# Output of a DFT surrogate for materials that may not exist (not calculations)

ML-r2SCAN+rVV10 with HSE06 band edges predicts that P-4m2 AlGaAs2(100) [zincblende (110)] on P-43m Cu3NbSe4(100) has a band offset VBM(film) − VBM(substrate) of 0.35 eV.
ML-r2SCAN+rVV10 with HSE06 band edges predicts that the ε-GaSe(0001)/CuGaSe₂(110) interface has a band offset VBM(film) − VBM(substrate) of 0.11 eV.
ML-r2SCAN+rVV10 with HSE06 band edges gives the WS₂(0001)/Mg₂Sn(110) interface a band offset VBM(film) − VBM(substrate) of -1.12 eV.
ML-r2SCAN+rVV10 with HSE06 band edges gives the MgPdF₆(011̄2)/MoSe₂(0001) interface a band offset VBM(film) − VBM(substrate) of -3.54 eV.
ML-r2SCAN+rVV10 with HSE06 band edges gives the CaF₂(111)/tetragonal GeO₂(101) interface a band offset VBM(film) − VBM(substrate) of -2.33 eV.
ML-r2SCAN+rVV10 with HSE06 band edges predicts that the PbI₂(0001) [4H polytype]/GeSe(100) interface has a band offset VBM(film) − VBM(substrate) of -1.64 eV.
ML-r2SCAN+rVV10 with HSE06 band edges gives the CaO(100)/RbLuSe₂(101̄1) interface a band offset VBM(film) − VBM(substrate) of 0.12 eV.
ML-r2SCAN+rVV10 with HSE06 band edges gives the SiC(110) [F4̄3m]/PbBr₂(101) interface, coincidence cell 2 a band offset VBM(film) − VBM(substrate) of 0.96 eV.
ML-r2SCAN+rVV10 with HSE06 band edges predicts that the NdS₂(100)/Ba₂CaWO₆(001) interface (remark: 4f levels left out) has a band offset VBM(film) − VBM(substrate) of 2.47 eV.
ML-r2SCAN+rVV10 with HSE06 band edges predicts that C2/m BiSe2(10-1) on I4/mcm SrS2(112) has a band offset VBM(film) − VBM(substrate) of -0.22 eV.
ML-r2SCAN+rVV10 with HSE06 band edges gives the BeO(101̄0)/AlInP₂(112) [zincblende (110)] interface a band offset VBM(film) − VBM(substrate) of -3.49 eV.
ML-r2SCAN+rVV10 with HSE06 band edges gives the Ca₂ZnN₂(001)/Pb₂ZrTiO₆(110) [perovskite (100)] interface a band offset VBM(film) − VBM(substrate) of 1.23 eV.
ML-r2SCAN+rVV10 with HSE06 band edges predicts that Fm-3m SrF2(110) on Pna21 MgSiN2(010) has a band offset VBM(film) − VBM(substrate) of -4.05 eV.
ML-r2SCAN+rVV10 with HSE06 band edges predicts that the GdTaO₄(001)/Na₂S(110) interface (remark: 4f levels left out) has a band offset VBM(film) − VBM(substrate) of -1.82 eV.
ML-r2SCAN+rVV10 with HSE06 band edges predicts that the Rb₂PtC₂(101̄0)/BaMg₂Bi₂(101̄1) interface has a band offset VBM(film) − VBM(substrate) of -0.57 eV.
ML-r2SCAN+rVV10 with HSE06 band edges predicts that the KN₃(100)/cubic ZrO₂(110) interface has a band offset VBM(film) − VBM(substrate) of 0.12 eV.
ML-r2SCAN+rVV10 with HSE06 band edges predicts that the Sb₂Se₃(100)/YScO₃(001) interface has a band offset VBM(film) − VBM(substrate) of 1.52 eV.
ML-r2SCAN+rVV10 with HSE06 band edges gives the GeF₂(100)/SiC(111)A [F4̄3m] interface, coincidence cell 2 a band offset VBM(film) − VBM(substrate) of -0.76 eV.
ML-r2SCAN+rVV10 with HSE06 band edges predicts that the cubic ZnS(110)/InP(100) interface has a band offset VBM(film) − VBM(substrate) of -0.94 eV.
ML-r2SCAN+rVV10 with HSE06 band edges gives the RbF(100)/hexagonal GaN(101̄0) interface a band offset VBM(film) − VBM(substrate) of -3.91 eV.
ML-r2SCAN+rVV10 with HSE06 band edges gives the BaMoO₄(001)/InSb(100) interface, coincidence cell 2 a band offset VBM(film) − VBM(substrate) of -4.55 eV.
ML-r2SCAN+rVV10 with HSE06 band edges gives the Ta₃N₅(001)/Cu₂O(110) interface a band offset VBM(film) − VBM(substrate) of -0.59 eV.
ML-r2SCAN+rVV10 with HSE06 band edges predicts that Fm-3m ZrO2(111) on P-43m Cu3TaSe4(100) has a band offset VBM(film) − VBM(substrate) of -2.72 eV.
ML-r2SCAN+rVV10 with HSE06 band edges predicts that the NaBr(100)/BiOI(001) interface has a band offset VBM(film) − VBM(substrate) of 0.09 eV.